ML estimates for materials that may not exist:

Formula  Theory  Remark  Hole barrier from the first layer into the second [eV]
HgxCd1−xTe (x = 0.5625)–CdTe heterointerface grown on CdTe(001)  ML-HSE06 with spin–orbit coupling  this method failed a lab check  0.28
Ge0.96875Sn0.03125/In0.1875Al0.8125As0.75Sb0.25 on Si0.25Ge0.75(001)  ML-HSE06 with spin–orbit coupling  this method failed a lab check  0.63
In0.1875Al0.8125As0.625Sb0.375–In0.6875Al0.3125As0.125P0.875 heterointerface grown on GaAs(001)  ML-HSE06 with spin–orbit coupling  this method failed a lab check  0.76
AlAs1−xPx (x = 0.625)–AlAs1−xPx (x = 0.5625) heterointerface grown on GaAs(001)  ML-HSE06 with spin–orbit coupling  this method failed a lab check  -0.01
InxGa1−xAs (x = 0.5625)–AlAs1−xSbx (x = 0.5625) heterointerface grown on InP(110)  ML-HSE06 with spin–orbit coupling  this method failed a lab check  -0.04
ZnxCd1−xSe (x = 0.1875)–InxGa1−xAs (x = 0.625) heterointerface grown on InP(001)  ML-HSE06 with spin–orbit coupling  this method failed a lab check  -0.77
In0.1875Al0.75Ga0.0625As–AlxGa1−xAs (x = 0.5625) heterointerface grown on In0.5Al0.5P(001)  ML-HSE06 with spin–orbit coupling  this method failed a lab check  -0.06
Al0.125Ga0.875As0.5625Sb0.4375–AlAs1−xSbx (x = 0.0625) heterointerface grown on InP(001)  ML-HSE06 with spin–orbit coupling  this method failed a lab check  0.65
InxAl1−xP (x = 0.8125)–In0.125Al0.875As0.375P0.625 heterointerface grown on InP(001)  ML-HSE06 with spin–orbit coupling  this method failed a lab check  -0.04
GaAs1−xSbx (x = 0.3125)–InP heterointerface grown on InP(001)  ML-HSE06 with spin–orbit coupling  this method failed a lab check  0.77
ZnTe/CdS0.625Te0.375 on MgS0.1875Te0.8125(001)  ML-HSE06 with spin–orbit coupling  this method failed a lab check  0.48
GaAs1−xSbx (x = 0.4375)–AlAs1−xPx (x = 0.3125) heterointerface grown on InP(001)  ML-HSE06 with spin–orbit coupling  this method failed a lab check  0.85
AlAs1−xSbx (x = 0.5625)–In0.125Al0.625Ga0.25As0.4375Sb0.5625 heterointerface grown on InAs(001)  ML-HSE06 with spin–orbit coupling  this method failed a lab check  -0.15
CdTe–Zn0.0625Cd0.9375Se0.125Te0.875 heterointerface grown on CdTe(110)  ML-HSE06 with spin–orbit coupling  this method failed a lab check  0.02
InP–InAs1−xPx (x = 0.25) heterointerface grown on Al0.125Ga0.875Sb(110)  ML-HSE06 with spin–orbit coupling  this method failed a lab check  -0.21
AlAs–AlxGa1−xSb (x = 0.5) heterointerface grown on GaAs(001)  ML-HSE06 with spin–orbit coupling  this method failed a lab check  -1.54